Approximate values from a learned model for materials that may not exist.

We ran ML-r2SCAN on Ra3Pt2Zn2Bi4 (P-3m1) and found that its E_f is -0.66 eV/atom. We ran ML-r2SCAN on an amorphous SiO2/HfO2 stack with an oxide layer whose cations are 75% calcium and 25% praseodymium (remark: a learned potential made the glass; this method failed a lab check; the HfO2 is largely crystalline) and found that its threshold voltage shift ΔVth is -0.824 V. We ran ML-r2SCAN on HfSiO4 with a NbNi overlayer (remark: a learned potential made the glass) and found that its work of separation with slabs frozen at the interface geometry is 1.68 J m-2. When amorphous Si87Ge13 oxynitride with 73% N is calculated with ML-r2SCAN+rVV10 (remark: a learned potential made the glass), the Young's modulus (Y) is 199 GPa. When Au(111) on Al-ended Ti2AlC(0001) (211 MAX structure) is calculated with ML-r2SCAN+rVV10 (remark: this method failed a lab check), the W_sep is 2.97 J m-2. When interstitial H in Sr2BiV3O11 (P-1) is calculated with ML-r2SCAN with HSE06 band edges (remark: further charges may be stable), the (0/-) level relative to the valence band maximum is 3.83 eV. We ran ML-r2SCAN+rVV10 on Ga0.78Si0.22O1.61 glass (remark: a learned potential made the glass) and found that its formation energy is -2.22 eV/atom. When Si on the Hg site (Si_Hg) in Hg2SiO4 (Fddd) is calculated with ML-HSE06 (remark: further charges may be stable), the (+/0) level relative to the valence band maximum is 2.54 eV.